Machine-learning estimates, not calculations

{"formula": "diamond cubic silicon", "case": "Se at a substitutional site complexed with I at a substitutional site", "xc": "estimated HSE06", "binding energy (positive if they attract) (I_Si(0) + Se_Si(0) → I_Si–Se_Si(0)) [eV]": 1.84}
{"formula": "HfO2 (hafnium oxide)", "sg": "Pca21", "case": "substitutional Ti on the Hf site complexed with substitutional Ta on the Hf site", "xc": "ML-estimated HSE06", "binding energy (positive if they attract) (between neutral defects) [eV]": 1.26}
{"formula": "zinc-blende Si0.5Ge0.5", "case": "Li in an interstitial position complexed with substitutional La on the Si site, long-range-ordered alloy", "xc": "ML-predicted HSE06", "binding energy (positive if they attract) (La_Si(-1) + Li_i(+1) → La_Si–Li_i(0)) [eV]": 0.61}
{"formula": "alpha-alumina", "sg": "R-3c", "case": "vanadium in an interstitial position complexed with substitutional Mo on the Al site", "xc": "ML-HSE06", "binding energy (positive if they attract) (Mo_Al(+2) + vanadium_i(+3) → Mo_Al–vanadium_i(+5)) [eV]": -2.15}
{"formula": "beta-gallium oxide", "sg": "C2/m", "case": "Mn in an interstitial position complexed with substitutional Fe on the Ga site", "xc": "ML-predicted HSE06", "binding energy (positive if they attract) (Fe_Ga(-1) + Mn_i(0) → Fe_Ga–Mn_i(-1)) [eV]": 0.41}
{"formula": "wurtzite aluminum nitride", "sg": "P63mc", "case": "substitutional Te on the N site complexed with substitutional Mg on the Al site", "xc": "surrogate HSE06", "binding energy (positive if they attract) (Mg_Al(0) + Te_N(+1) → Mg_Al–Te_N(+1)) [eV]": 1.63}
{"formula": "hexagonal boron nitride", "case": "Cu in an interstitial position complexed with substitutional C on the B site", "xc": "estimated HSE06", "binding energy (positive if they attract) (C_B(+1) + Cu_i(+1) → C_B–Cu_i(+2)) [eV]": -1.04}
{"formula": "monoclinic ZrO2", "sg": "P21/c", "case": "Sr on Zr's site next to interstitial Cr", "xc": "surrogate HSE06", "binding energy (positive if they attract) (Sr_Zr(0) + Cr_i(+3) → Sr_Zr–Cr_i(+3)) [eV]": 0.36}